Formula & Space group & Case & Method & Remark & Result \\
\hline
Cs2RbAlH6 & R-3m, no. 166 & - & ML-r2SCAN + spin-orbit coupling & - & spin-splitting coefficient αCB 0.0000 eV Å \\
Ba6Al2In2BiAs & Pc, no. 7 & - & ML-r2SCAN & - & formation energy per atom including spin-orbit coupling -0.74 eV/atom \\
K2B4O7 & P-1, no. 2 & - & ML-r2SCAN & - & predicted minimum direct energy gap 5.62 eV \\
CdP2O6 & Pbcn, no. 60 & (001) surface, from the bulk band edges & ML-r2SCAN & - & E_vac − E_CBM 4.03 eV \\
LiHoCdP2 & P3m1, no. 156 & (0001) surface, from the bulk band edges & ML-r2SCAN & 4f levels left out & E_vac − E_CBM 2.46 eV \\
Sr2CoWO6 & C2/m, no. 12 & - & ML-r2SCAN+U & - & spin-wave bandwidth 6.6 meV \\
La3Co2 & P3m1, no. 156 & - & ML-r2SCAN & - & predicted Eg^SOC 0.00 eV \\
Ba2Au2In3 & C2/m, no. 12 & - & ML-r2SCAN & - & total DOS at the Fermi energy 0.567 per eV per atom \\